Predictions of a model fitted to DFT for materials that may not exist (not calculations)

rhombohedral Al3InGe2Te7 [R-3m] by ML-r2SCAN+rVV10 => estimated Eg 0.1 eV
Heusler ScPd2Ga (110) surface by ML-r2SCAN => workfunction 4.0 eV
CsBiNb2O7 [Pmc21] by ML-r2SCAN, quasi-harmonic to first order => mean linear thermal expansion coefficient at 300 K from r2SCAN 10 10⁻⁶/K
TiSb/Si(110) by ML-r2SCAN with HSE06 band edges (remark: this method failed a lab check) => φBn 0.3 eV
monoclinic GdAlCo6Pt7 (001) surface [Pm] by ML-r2SCAN+rVV10 => workfunction 4.4 eV
tetragonal LiOH(001)/rhombohedral GeTe(11-20) stack by ML-r2SCAN+rVV10 (remark: this method failed a lab check) => W_sep 0.2 J/m2
La2O3(0001) with an Y(0001) overlayer by ML-r2SCAN+rVV10 with HSE06 band edges => φBn 0.8 eV
glassy Si30As26Se33S11 (at.%) by ML-r2SCAN+D3 (remark: a learned potential made the glass) => formation energy E_f -0.2 eV/atom
tetragonal LaAgNb2O7 [I-4m2], Nb/Ag site exchange, charge: 0 by ML-r2SCAN => energy required to interchange two atoms on nearby lattice sites 3.1 eV
rhombohedral In2O3 [R-3c], Th atom occupying an O lattice site by ML-HSE06 (remark: further charges may be stable) => (0/1+) CTL above the VBM 2.8 eV
orthorhombic LaMoO3 [Pnma] by ML-HSE06, on the structure from r2SCAN => electronic contribution to the dielectric constant 5.5
cubic Ir [Fm-3m], isolated Cu impurity by ML-r2SCAN => E_sol relative to the pure solute element 0.5 eV